Machine-learning estimates, not calculations

| formula | method | remark | result |
|---|---|---|---|
| Fm$\bar{3}$m HoAs(100)/Fm$\bar{3}$m LaH$_2$(111) interface | ML-estimated r2SCAN+rVV10 | - | work of separation (WoS) 1.16 J m-2 |
| P4mm PbTiO$_3$(100)/Pnma SrSnO$_3$(010) interface | ML-estimated r2SCAN+rVV10 | - | work of separation (WoS) 2.96 J m-2 |
| P$\bar{6}$m2 MoP(0001)/I4/mmm KAgO(110) interface | ML-estimated r2SCAN+rVV10 | this method failed a lab check: work of separation | work of separation (WoS) 1.79 J m-2 |
| R-3 La4Ti3O12(10-14) on Cmcm InPO4(011) | ML-estimated r2SCAN+rVV10 | - | work of separation (WoS) 1.61 J m-2 |
| Fm$\bar{3}$m Pb(100)/F$\bar{4}$3m TmNiSb(110) interface | ML-estimated r2SCAN+rVV10 | this method failed a lab check: work of separation | work of separation (WoS) 1.38 J m-2 |
| Cmcm CrB(111)/P$\bar{3}$m1 Nd$_2$O$_2$Se(01$\bar{1}$1) interface | ML-estimated r2SCAN+rVV10 | this method failed a lab check: work of separation | work of separation (WoS) 1.65 J m-2 |
| P212121 BaGeO3(001) on R-3m NaN3(01-12) | ML-estimated r2SCAN+rVV10 | - | work of separation (WoS) 0.54 J m-2 |
| Ce(111)/Si$_2$N$_2$O(010) | ML-estimated r2SCAN+rVV10 | this method failed its lab check | interfacial cleavage energy 2.7 J m-2 |
| Pm-3m BaSnO3(100) on R-3m LiRhO2(10-14) | ML-estimated r2SCAN+rVV10 | - | work of separation (WoS) 2.78 J m-2 |
| Fm$\bar{3}$m LiI(100)/R$\bar{3}$m Ba$_3$As$_2$O$_8$(0001) interface | ML-estimated r2SCAN+rVV10 | - | work of separation (WoS) 0.31 J m-2 |
| Pb(001)/HfSi$_2$(111) | ML-estimated r2SCAN+rVV10 | this method has passed no lab check, and failed one on pairs that react | interfacial cleavage energy 1.14 J m-2 |
| C2/m Ga$_2$O$_3$(100)/R$\bar{3}$ Ba$_2$BiSbO$_6$(01$\bar{1}$2) interface | ML-estimated r2SCAN+rVV10 | - | work of separation (WoS) 1.1 J m-2 |
| F$\bar{4}$3m BAs(111)B/R$\bar{3}$m RbDyO$_2$(0001) interface | ML-estimated r2SCAN+rVV10 | - | work of separation (WoS) 0.57 J m-2 |
| Fm$\bar{3}$m PtIn$_2$(110)/Pbcn AlTaO$_4$(010) interface | ML-estimated r2SCAN+rVV10 | this method failed a lab check: work of separation | work of separation (WoS) 0.87 J m-2 |
| P6$_3$/mmc Ta$_2$AlC(0001)/Pm$\bar{3}$m Ni$_3$Si(111) interface | ML-estimated r2SCAN+rVV10 | - | work of separation (WoS) 5.38 J m-2 |
| I4$_1$/amd LuVO$_4$(110)/I4$_1$/amd TbPO$_4$(110) interface | ML-estimated r2SCAN+rVV10 | - | work of separation (WoS) 1.48 J m-2 |
| P$\bar{6}$m2 InSe(0001)/R$\bar{3}$m GaGeTe(0001) interface | ML-estimated r2SCAN+rVV10 | - | work of separation (WoS) 0.25 J m-2 |
| V(110) on CoSi(110) (FeSi structure) | ML-estimated r2SCAN+rVV10 | this method has passed no lab check, and failed one on pairs that react | interfacial cleavage energy 4.43 J m-2 |
| R$\bar{3}$m PtCoO$_2$(0001)/P4$_2$/mnm CrO$_2$(100) interface | ML-estimated r2SCAN+rVV10 | - | work of separation (WoS) 2.74 J m-2 |
| Fm$\bar{3}$m TbAs(100)/F$\bar{4}$3m NiMnSb(111) interface | ML-estimated r2SCAN+rVV10 | - | work of separation (WoS) 2 J m-2 |
| P6$_3$/mmc C(0001)/C2/c CaGa$_4$O$_7$(20$\bar{1}$) interface | ML-estimated r2SCAN+rVV10 | this method failed a lab check: work of separation | work of separation (WoS) 0.26 J m-2 |
| P4/mmm CoPt(001)/Fm$\bar{3}$m Co$_2$FeAl(100) interface | ML-estimated r2SCAN+rVV10 | - | work of separation (WoS) 4.3 J m-2 |
| Fm$\bar{3}$m Ir$_2$P(100)/I4$_1$/a BaMoO$_4$(001) interface | ML-estimated r2SCAN+rVV10 | this method failed a lab check: work of separation | work of separation (WoS) 1.08 J m-2 |
| Pm$\bar{3}$m TiTc(110)/P6$_3$/mmc Ru(10$\bar{1}$0) interface | ML-estimated r2SCAN+rVV10 | - | work of separation (WoS) 5.63 J m-2 |
| I4/mcm Cr$_5$B$_3$(001)/F$\bar{4}$3m CuCl(110) interface | ML-estimated r2SCAN+rVV10 | this method failed a lab check: work of separation | work of separation (WoS) 2.49 J m-2 |
| P63/mmc SrAgP(10-10) on R-3m RbErS2(10-14) | ML-estimated r2SCAN+rVV10 | - | work of separation (WoS) 0.68 J m-2 |
| I4/m Nb$_5$Te$_4$(110)/C2/c Nb$_2$O$_5$(100) interface | ML-estimated r2SCAN+rVV10 | this method failed a lab check: work of separation | work of separation (WoS) 0.71 J m-2 |
| R$\bar{3}$m PdCoO$_2$(0001)/Fm$\bar{3}$m Pt(110) interface | ML-estimated r2SCAN+rVV10 | - | work of separation (WoS) 4.29 J m-2 |
| Pm$\bar{3}$m YbPd(110)/R$\bar{3}$m KErS$_2$(0001) interface | ML-estimated r2SCAN+rVV10 | this method failed a lab check: work of separation | work of separation (WoS) 0.35 J m-2 |
| Fm-3m Pd(100) on P63/mmc Zn(0001) | ML-estimated r2SCAN+rVV10 | - | work of separation (WoS) 3.48 J m-2 |
| P2$_1$3 RuSi(100)/F$\bar{4}$3m AgI(100) interface | ML-estimated r2SCAN+rVV10 | - | work of separation (WoS) 1.29 J m-2 |
| Fm$\bar{3}$m YH$_2$(111)/R$\bar{3}$c AlF$_3$(0001) interface | ML-estimated r2SCAN+rVV10 | this method failed a lab check: work of separation | work of separation (WoS) 0.67 J m-2 |